Surrogate-model predictions

crystal & space group & system & theory & result \\
\hline
molybdenite (MoS2) & #194 & pair made of a vanadium interstitial and an iron interstitial & estimated hybrid DFT (HSE06) & E_bind (positive means attraction) for neutral defects 0.64 eV \\
ZnGaInO4 & #10 & pair made of a strontium atom occupying a zinc lattice site and a silicon atom occupying a gallium lattice site, ordered alloy & estimated hybrid DFT (HSE06) & E_bind (positive means attraction) for E_F at midgap 0.18 eV \\
zincblende Si0.5Ge0.5 & #216 & pair made of a zinc atom occupying a silicon lattice site and a tin atom occupying a germanium lattice site, ordered alloy & ML-estimated hybrid DFT (HSE06) & E_bind (positive means attraction) for Sn_{Ge}^0 + Zn_{Si}^2- -> (Sn_{Ge}-Zn_{Si})^2- -0.03 eV \\
zincblende GaAs & #216 & pair made of a germanium atom occupying a gallium lattice site and a copper atom occupying a gallium lattice site & ML-predicted hybrid DFT (HSE06) & E_bind (positive means attraction) for Cu_{Ga}^- + Ge_{Ga}^+ -> (Cu_{Ga}-Ge_{Ga})^0 0.35 eV \\